Estimates, from a fitted model

Columns: ML-estimated atomic volume [Å³]; ML-estimated heat of formation [eV/atom]
Ge2CaC4Br6O4 = 25.8, -1.0
BaMgTeF = 25.6, -2.4
Tl$_{0.9}$La$_{0.1}$H$_{2}$O$_{6}$S$_{4}$I$_{4}$Li$_{2}$ = 21.8, -1.1
strontium lithium rhenium oxide Sr$_{2}$LiReO$_{6}$ = 12.24, -2.5
SrCaLa2O5 = 15.99, -3.5
Cd$_{3.88}$Ca$_{0.12}$BiB$_{3}$O$_{10}$ = 12.22, -1.9
Li-Ti compound Li$_{3}$Ti = 20.0, 0.07
B6 Cu4 Eu5 = 17.82, -0.28
calcium thulium niobium oxide Ca$_{2}$TmNbO$_{6}$ = 12.85, -3.4
H13C14SO2 = 10.11, -0.04
Ge1 H7 N3 O4 Se1 = 10.21, -0.64
calcium rhenium oxide Ca$_{7}$Re$_{6}$O$_{21}$ = 11.83, -2.4
S$_{0.1}$Te$_{0.9}$PI$_{3}$F$_{6}$ = 24.5, -1.5
barium indium copper telluride BaInCu$_{3}$Te$_{4}$ = 27.9, -0.63
sodium gadolinium tungsten oxide NaGdW$_{2}$O$_{8}$ = 12.81, -2.7
Ba2B5H3Rh6O20 = 10.89, -1.9
SrTm2S4 = 23.8, -2.4
Cr2 Na2 O10 P2 Pb1 = 11.62, -2.4
bismuth gallium oxide Bi$_{3}$Ga$_{5}$O$_{12}$ = 12.90, -1.8
Ba2ZnNi2S2O2 = 17.61, -1.7
Cl6 Cs2 N1 Rb1 = 31.6, -1.4
Al1 I1 Te1 (#88) = 36.7, -0.71
Cl3 La3 Si1 = 29.2, -1.9
C$_{16}$H$_{6}$AuCuF$_{10}$O$_{2}$ = 11.72, -0.69
YMnFe = 17.81, -0.09
copper gallium bismuth selenide Cu$_{1.222}$Ga$_{5.1351}$Bi$_{0.0519}$Se$_{7.591}$ (#111) = 23.4, -0.68
RbAuBr4O12 = 16.34, -0.21
Cl2 H8 O3 Rh2 W1 = 11.59, -0.73
Cl1 Cu3 Se3 Te1 = 22.5, -0.29
barium antimonide Ba$_{3}$Sb$_{4}$ (#220) = 37.9, -1.0
Ba2SO4F2 (C2/c) = 15.58, -3.0
H$_{14}$Hg$_{3}$C$_{20}$N$_{4}$F$_{6}$ = 11.38, -0.21